# A fitted model's guesses (not first-principles results)

ML-DFT-r2SCAN predicts that LiV2MoRh4Sb4 [P-42m] has a bulk modulus B$_0$ of 144 GPa.

ML-r2SCAN+rVV10 predicts that C7H6BrNS [P-1] has a bulk modulus B$_0$ of 11.8 GPa.

ML-DFT-r2SCAN predicts that MgHfSb2O8 [Immm] has a bulk modulus B$_0$ of 191 GPa.

ML-DFT-r2SCAN gives LiCaCuGeSe$_4$ [I-4] a bulk modulus B$_0$ of 42.5 GPa.

ML-r2SCAN+rVV10 gives Ba$_5$Ga$_2$P$_3$Ru$_3$Au [C2/m] a bulk modulus B$_0$ of 46.5 GPa.

ML-r2SCAN+U+rVV10 gives MgBi$_2$O$_6$ [P-31m] a bulk modulus B$_0$ of 110 GPa.

ML-DFT-r2SCAN predicts that K$_2$Mg$_3$Br$_8$ [C2] has a bulk modulus B$_0$ of 18.7 GPa.

ML-DFT-r2SCAN predicts that Sr$_4$Li$_2$Al$_4$Ni$_3$Ge$_9$ [R-3m] has a bulk modulus B$_0$ of 68 GPa.

ML-DFT-r2SCAN predicts that Ti$_2$PtBe$_2$ [P4/mbm] has a bulk modulus B$_0$ of 172 GPa.

ML-DFT-r2SCAN predicts that ScMg2Ru [Cmcm] has a bulk modulus B$_0$ of 74 GPa.

ML-DFT-r2SCAN gives Ti$_4$P$_3$O [Pmm2] a bulk modulus B$_0$ of 155 GPa.

ML-revTPSS predicts that TaWB [Pmma] has a bulk modulus B$_0$ of 318 GPa.